- non-crystalline Fe0.53P0.3Si0.17: ML-DFT (r2SCAN) (remark: a learned potential made the glass) formation energy per atom -0.11 eV atom⁻¹
- non-crystalline Te0.72Sb0.23As0.05: ML-r2SCAN+rVV10 (remark: a learned potential made the glass) formation energy per atom 0.05 eV atom⁻¹
- non-crystalline Hf0.76Ge0.12Zn0.12O1.88: ML-r2SCAN+rVV10 (remark: a learned potential made the glass) formation energy per atom -3.30 eV atom⁻¹
- amorphous Ge42Mg38Al20 oxide: ML-r2SCAN+rVV10 (remark: a learned potential made the glass) formation energy per atom -2.43 eV atom⁻¹
- amorphous In68Ge19Zr13 oxide: ML-r2SCAN+rVV10 (remark: a learned potential made the glass) formation energy per atom -2.04 eV atom⁻¹
- a-Sc0.4Mo0.39P0.21: ML-DFT (r2SCAN) (remark: a learned potential made the glass) formation energy per atom -0.40 eV atom⁻¹
- amorphous Zn72Sn14Al14 oxide: ML-r2SCAN+rVV10 (remark: a learned potential made the glass) formation energy per atom -1.85 eV atom⁻¹
- non-crystalline silicon yttrium oxynitride (Y/(Si+Y) = 0.38, N/(N+O) = 0.43): ML-r2SCAN+rVV10 (remark: a learned potential made the glass) formation energy per atom -2.47 eV atom⁻¹
- amorphous Al59Hf41 oxide: ML-r2SCAN+rVV10 (remark: a learned potential made the glass) formation energy per atom -3.45 eV atom⁻¹
- amorphous Sc22Zr36N42 at 3.372 g/cm³: ML-r2SCAN+rVV10 (remark: a learned potential made the glass) formation energy per atom -1.04 eV atom⁻¹
- non-crystalline Hf0.8P0.14B0.06O2.04: ML-r2SCAN+rVV10 (remark: a learned potential made the glass) formation energy per atom -3.48 eV atom⁻¹
- amorphous La52Fe48 oxynitride with 60% N: ML-r2SCAN+rVV10 (remark: a learned potential made the glass) formation energy per atom -1.76 eV atom⁻¹
- amorphous Si26S74: ML-r2SCAN+rVV10 (remark: a learned potential made the glass) formation energy per atom -0.50 eV atom⁻¹
- non-crystalline boron-carbon-hydrogen (45 at.% B, 35 at.% C and 20 at.% H, mass density 2.599 g cm⁻³): ML-r2SCAN+rVV10 (remark: a learned potential made the glass) formation energy per atom 0.34 eV atom⁻¹
- non-crystalline Se0.42S0.37Sb0.21: ML-r2SCAN+rVV10 (remark: a learned potential made the glass) formation energy per atom -0.02 eV atom⁻¹
- non-crystalline silicon yttrium zirconium oxynitride (Y/(Si+Y+Zr) = 0.26, Zr/(Si+Y+Zr) = 0.23, N/(N+O) = 0.5): ML-r2SCAN+rVV10 (remark: a learned potential made the glass) formation energy per atom -2.37 eV atom⁻¹
- non-crystalline Si0.56Al0.44O1.78: ML-r2SCAN+rVV10 (remark: a learned potential made the glass) formation energy per atom -3.03 eV atom⁻¹
- amorphous Sn76In15Si5Ga4 oxide: ML-r2SCAN+rVV10 (remark: a learned potential made the glass) formation energy per atom -1.81 eV atom⁻¹
- non-crystalline Si0.5Zn0.41B0.09O1.54: ML-r2SCAN+rVV10 (remark: a learned potential made the glass) formation energy per atom -2.46 eV atom⁻¹
- amorphous In18Se60Te22: ML-r2SCAN+rVV10 (remark: a learned potential made the glass) formation energy per atom -0.19 eV atom⁻¹
- non-crystalline Zn0.68Zr0.14In0.12P0.06O1.29: ML-r2SCAN+rVV10 (remark: a learned potential made the glass) formation energy per atom -2.05 eV atom⁻¹
- amorphous Al40Si31Sc29 oxide: ML-r2SCAN+rVV10 (remark: a learned potential made the glass) formation energy per atom -3.29 eV atom⁻¹
- non-crystalline Se0.7Ge0.16Sn0.14: ML-r2SCAN+rVV10 (remark: a learned potential made the glass) formation energy per atom -0.21 eV atom⁻¹
- amorphous N62Hf38 oxide: ML-r2SCAN+rVV10 (remark: a learned potential made the glass) formation energy per atom -2.19 eV atom⁻¹